However they are worded, all statements below give machine-learned estimates of the named method's results, not calculations or measurements. Some random noise has been added.

System: a dopant-vacancy complex of composition N3AsV in Si; functional: ML-predicted HSE06 hybrid DFT; full dissociation energy (cost of separating the cluster into a vacancy and individual dopants, all neutral): 9.7 eV.
ML-predicted HSE06 hybrid DFT binding energy E$_b$ (energy released on pairing) for neutral defects for La on Zn's site next to interstitial B in wurtzite ZnO (P63mc): about -0.07 eV.
With exchange and correlation described by ML-predicted r2SCAN+rVV10, the work of adhesion (energy per area to part the interface into relaxed surfaces, leaving the impurity where the energy is lower) for a film of Ru(0001) on LaAlO3(10-10) with 7.9e14 S atoms per square centimetre at the interface (remark: this method failed a lab check: a work of adhesion's change between two substrates) is 0.5 J m⁻².
Note on a complex of an interstitial boron atom and germanium-site hafnium in zinc blende SiGe (F-43m, #216, ordered arrangement of the alloy atoms): pairing energy (neutral pair from neutral constituents, energy cost of separating the pair) with ML-predicted HSE06 hybrid DFT is 3.8 eV.
The relaxed separation work for Bi(0001) on β-gallia-structured Ga2O3(100) with 2.00 ML of Al between them (remark: this method failed a lab check: a work of adhesion's change between two substrates), according to ML-predicted r2SCAN+rVV10, is about 0.7 J m⁻².
